Output of a DFT surrogate:

[ML-DFT (r2SCAN)] LiMgZnAlS₄ (I4̄) (remark: without LO-TO splitting): top optical phonon = 436 cm⁻¹
[ML-r²SCAN+U] KMn₂O(HPO₄)(PO₄) (P2₁/m) (remark: without LO-TO splitting): top optical phonon = 3197 cm⁻¹
[ML-DFT (r2SCAN)] AgZnIrO₆ (P3̄1c) (remark: without LO-TO splitting): top optical phonon = 664 cm⁻¹
[ML-r²SCAN+rVV10] Rb3TaS4 (Pnma) (remark: without LO-TO splitting): top optical phonon = 451 cm⁻¹
[ML-DFT (r2SCAN)] Ba₂MgRh (R3m) (remark: without LO-TO splitting): top optical phonon = 253 cm⁻¹
[ML-r²SCAN+rVV10] MnCr₂Se₆ (C2/m) (remark: without LO-TO splitting): top optical phonon = 282 cm⁻¹
[ML-DFT (r2SCAN)] CuZnP2O7 (P31m) (remark: without LO-TO splitting): top optical phonon = 1194 cm⁻¹
[ML-r²SCAN+rVV10] In₃Ga₂Br₁₅ (P4₂/mnm) (remark: without LO-TO splitting): top optical phonon = 294 cm⁻¹
[ML-DFT (r2SCAN)] Pt₄OS₃ (I4̄2m) (remark: without LO-TO splitting): top optical phonon = 588 cm⁻¹
[ML-DFT (r2SCAN)] AgMn4AlSe8 (F-43m) (remark: without LO-TO splitting): top optical phonon = 309 cm⁻¹
[ML-DFT (r2SCAN)] MgSc₂GeN₄ (Pmn2₁) (remark: without LO-TO splitting): top optical phonon = 724 cm⁻¹
[ML-DFT (r2SCAN)] Y₃MgH₂ (Cmcm) (remark: without LO-TO splitting): top optical phonon = 851 cm⁻¹
[ML-DFT (r2SCAN)] Lu₃Co₂₀Hf₆ (Fm3̄m) (remark: without LO-TO splitting): top optical phonon = 309 cm⁻¹
[ML-HSEsol] CsScSe₂ (P6₃/mmc) (remark: without LO-TO splitting): top optical phonon = 276 cm⁻¹
[ML-DFT (r2SCAN)] Y₄AuS₃ (Im3̄) (remark: without LO-TO splitting): top optical phonon = 264 cm⁻¹
[ML-r²SCAN+U] Fe3O4 (P-1) (remark: without LO-TO splitting): top optical phonon = 617 cm⁻¹
[ML-HSEsol] YAg2InO4 (P-3m1) (remark: without LO-TO splitting): top optical phonon = 660 cm⁻¹
[ML-DFT (r2SCAN)] Ag2AlF6 (P21/c) (remark: without LO-TO splitting): top optical phonon = 604 cm⁻¹
[ML-r²SCAN+D4] SbAsO₃ (Pc) (remark: without LO-TO splitting): top optical phonon = 801 cm⁻¹
[ML-HSEsol] Sr₄As₂Te (P6̄m2) (remark: without LO-TO splitting): top optical phonon = 180 cm⁻¹
[ML-DFT (r2SCAN)] TmAgTe2 (I41md) (remark: without LO-TO splitting): top optical phonon = 144 cm⁻¹
[ML-DFT (r2SCAN)] Bi₃₁OsO₃₂Se₁₆ (P4mm) (remark: without LO-TO splitting): top optical phonon = 564 cm⁻¹
[ML-r²SCAN+U] RuCu₇O₁₂ (Im3̄) (remark: without LO-TO splitting): top optical phonon = 606 cm⁻¹
[ML-r²SCAN+rVV10] K₂NaGd₃H₆O₁₂ (I4̄) (remark: without LO-TO splitting): top optical phonon = 3525 cm⁻¹
[ML-r²SCAN+rVV10] HfMo4P3O7F3 (P1) (remark: without LO-TO splitting): top optical phonon = 935 cm⁻¹
[ML-DFT (r2SCAN)] Ca₂BiTaO₆ (R3) (remark: without LO-TO splitting): top optical phonon = 748 cm⁻¹
[ML-DFT (r2SCAN)] Pr₈O₇Br₈ (P3) (remark: without LO-TO splitting): top optical phonon = 504 cm⁻¹
[ML-DFT (r2SCAN)] As₃CuSiS₇ (P6₃) (remark: without LO-TO splitting): top optical phonon = 549 cm⁻¹
[ML-r²SCAN+U] Sr₂TlNbO₆ (Pmma) (remark: without LO-TO splitting): top optical phonon = 773 cm⁻¹
[ML-DFT (r2SCAN)] AgGaGeO₄ (R3c) (remark: without LO-TO splitting): top optical phonon = 926 cm⁻¹
[ML-DFT (r2SCAN)] MgZn2WO6 (C2/c) (remark: without LO-TO splitting): top optical phonon = 841 cm⁻¹
[ML-DFT (r2SCAN)] Cs2KYH6 (Fm-3m) (remark: without LO-TO splitting): top optical phonon = 1202 cm⁻¹